Estimates, from a fitted model

For each compound: ML-estimated highest optical phonon frequency [cm⁻¹]; ML-estimated volume per atom V₀ [Å³]
CdDy3C: 332 23.4
Nd0.98La0.02MoVS: 385 18.46
Ca3La4V4Sb2O22: 846 13.25
Fe2As4Te13 [P-1]: 233 27.7
YAs12Rh4: 292 18.27
As0.1P0.9S2: 645 24.8
Sr2Co0.075Fe0.74Ni0.175Te0.9O6 [C2/m]: 758 12.45
NaYMo2O8: 906 13.12
Gd2Te2O7: 743 14.76
AuCSeN: 2246 21.6
NbO3 [Pm-3m]: 592 13.63
FeBa2TeO6 [Fm-3m]: 723 13.43
Ba2AuSi3: 412 26.4
BaOs6O11: 704 11.63
KGa(SO4)2: 1249 13.01
K2AgCr0.98Ce0.02F6: 569 15.37
Pd3TlTaSe9: 294 24.2
Ba6.8Ca0.2Ge39: 227 23.0
CeSr2S4: 340 26.1
Cd3N2: 470 15.48
Gd3Sc13O24: 701 12.09
ZnCs4P2 [R-3m]: 393 41.9
BSbO4: 1112 11.00
V2Cs3Cl9: 363 29.1